Estimates from a network trained on simulations (not calculations)

- Cr8Fe2Mo7F54 (space group C2/m): ML-r²SCAN+U and HSE06 electronic dielectric constant 2.55
- platinum in gold at 500 K: ML-r²SCAN intergranular segregation free energy -0.06 eV
- non-crystalline Zr0.94Ti0.06Ox: ML-r²SCAN with HSE06's shift (remark: a learned potential made the glass; this method failed a lab check) predicted Tauc gap 4.70 eV
- non-crystalline silicon strontium phosphorus oxynitride (Sr/(Si+Sr+P) = 0.23, P/(Si+Sr+P) = 0.09, N/(N+O) = 0.49): ML-r²SCAN+rVV10 (remark: a learned potential made the glass) formation energy relative to the pure elements -2.07 eV/atom
- I4/mmm Sr2ZnN2 (001)/P6_3/mmc MoS2 (0001) heterojunction: ML-r²SCAN+rVV10 with HSE06 band edges valence band offset ΔE_v (positive if lower in MoS2) 0.68 eV
- 1L-WSe2 channel with an amorphous Sr2Y2O5 dielectric: ML-r²SCAN with hybrid band edges (remark: a learned potential made the glass; this method failed a lab check) conduction band offset (Sr2Y2O5 relative to WSe2) 2.77 eV
- Pd2Na4O (space group No. 107), single Pd ↔ Na site swap, charge: 0: ML-r²SCAN total energy change on exchanging the positions of two nearby atoms 1.34 eV
- SiGeO (space group F-43m), (111) surface: ML-r²SCAN adsorption energy E_ads of H at the r2SCAN level -0.57 eV
- Cu4MgSrO7 (space group No. 9): ML-r²SCAN+U predicted E_g 0.36 eV
- SrZnO2 (space group Pnma), N on O's site: ML-HSE (remark: further charges may be stable) (+/0) defect level above the top of the valence band 0.72 eV
- WFeIr6 (space group P4/mmm), (111) surface: ML-r²SCAN vacuum work function 4.89 eV
- 1L-h-BN/Sn (100) interface: ML-r²SCAN+rVV10 ideal work of separation (unrelaxed) 0.30 J m-2
- HfTeS (space group No. 62), V_S^{0} defect, S-rich regime: ML-r²SCAN+rVV10 formation energy 4.01 eV
- rhodium, dilute V impurity: ML-r²SCAN enthalpy of solution from the pure element -1.73 eV
- NaAgZn2As2Se6 (space group I222): ML-r²SCAN predicted E_g 1.52 eV
- Mo16H28Co2Bi2O22P4 (space group No. 2): ML-r²SCAN+rVV10 electron effective mass m* 6.4 m_0